Surrogate-model predictions

Crystal  Theory  Remark  W_sep [J m⁻²]
pyrochlore Bi2Ru2O7 (111) on hexagonal YGa2 (0001)  ML-r²SCAN+rVV10  -  4.6
palmierite-type Sr3V2O8 (01-12) on hexagonal CaP (10-10)  ML-r²SCAN+rVV10  -  1.4
Ga (010) bonded to Mo2N (100)  ML-r²SCAN+rVV10  this method has passed no lab check, and failed one on pairs that react  2.7
P63/mmc Zn(10-10) on P-3m1 ZrS2(0001)  ML-r²SCAN+rVV10  this method failed a lab check: work of separation  0.5
Hf (0001) bonded to Mo-terminated Mo3Si (001)  ML-r²SCAN+rVV10  this method has passed no lab check, and failed one on pairs that react  4.2
cubic TiN (100) on tetragonal Ca4Sb2O (001)  ML-r²SCAN+rVV10  this method failed a lab check: work of separation  0.7
orthorhombic SnS (100) on tetragonal LaCuOSe (100)  ML-r²SCAN+rVV10  -  0.7
tetragonal Hf3Te2 (001) on D03 LaMg3 (110)  ML-r²SCAN+rVV10  -  0.9